# Neural-network predictions for materials that may not exist

HfTe3(001)/Ti5Te4(110) interface
functional: ML-r²SCAN+rVV10
remark: this method failed a lab check
W_sep: 0.53 J/m2

CoPt(001)/Cu2SnS3(010) interface
functional: ML-r²SCAN+rVV10
remark: this method failed a lab check
W_sep: 2.53 J/m2

Bi3Se4(0001)/SrSnO3(010) interface
functional: ML-r²SCAN+rVV10
remark: this method failed a lab check
W_sep: 0.53 J/m2

LaH2(110)/BaSnO3(100) interface
functional: ML-r²SCAN+rVV10
remark: this method failed a lab check
W_sep: 2.66 J/m2

ZrB12(110)/TlCl3(01-12) (R-3) interface
functional: ML-r²SCAN+rVV10
remark: this method failed a lab check
W_sep: 2.17 J/m2

ScF3(110)/Sn(101) interface
functional: ML-r²SCAN+rVV10
remark: this method failed a lab check
W_sep: 0.47 J/m2

SrHfO3(010)/BaHI(001) interface
functional: ML-r²SCAN+rVV10
remark: this method failed a lab check
W_sep: 0.43 J/m2

P63/mmc LiNbO2(0001) on I4/mmm Sr4P2O(110)
functional: ML-r²SCAN+rVV10
remark: this method failed a lab check
W_sep: 1.51 J/m2

ZrGe(001)/Cu(100) interface, coincidence cell 3
functional: ML-r²SCAN+rVV10
remark: this method failed a lab check
W_sep: 2.62 J/m2

Co2FeAl(111)/GdNbO4(22-1) interface
functional: ML-r²SCAN+rVV10
remark: this method failed a lab check
W_sep: 1.74 J/m2

TiO2(101) (I41/amd)/KErTe2(10-14) interface
functional: ML-r²SCAN+rVV10
remark: this method failed a lab check
W_sep: 0.66 J/m2

ZrMo2(100)/KBr(100) interface
functional: ML-r²SCAN+rVV10
remark: this method failed a lab check
W_sep: 0.68 J/m2